These calculated values have been blurred a little, so none is exact

Hf on Al's site next to Y on Al's site in α-Al2O3 was studied in approximate HSE06, where its +1/0 charge-state transition energy above the VBM equals 6.58 eV. Zr on Hf's site next to interstitial F in monoclinic HfO2 [P21/c] was studied in approximate HSE06 (remark: the host may rearrange around Zr_Hf–F_i(0); Zr_Hf–F_i can rearrange into a lower defect), where its 0/-1 charge-state transition energy above the VBM equals 0.79 eV. Within approximate HSE06, Sn occupying one Si site immediately neighbouring the N_Si substitutional defect in diamond cubic Si [Fd-3m] is found to have a +1/0 charge-state transition energy above the VBM of 0.24 eV. Within approximate HSE06, O occupying one C site with a single Al atom replacing Si as its nearest neighbour in 4H-SiC is found to have a 0/-1 thermodynamic level (from VBM) of 2.82 eV. The V_N-H_i complex in wurtzite AlN [P63mc] was studied in approximate HSE06, where its transition level for 0/-1 relative to the VBM equals 4.27 eV. The O vacancy with Ge occupying one Si site as its nearest neighbour in α-quartz SiO2 was studied in approximate HSE06 (remark: the host may rearrange around Ge_Si–v_O(-2)), where its transition level above valence band (-1/-2) equals 7.17 eV.